Surrogate-model predictions

Task: estimate the surrogate r2SCAN+rVV10 result for TaRu(101)/YNiSb(100) (remark: this method failed a lab check: work of separation).
Answer: W_sep 2.89 J/m²

Q: What does surrogate r2SCAN+rVV10 give for P-6m2 TaN(10-10) on I-42m Cu2CdGeTe4(110) (remark: this method failed a lab check: work of separation)?
A: The W_sep is 0.74 J/m².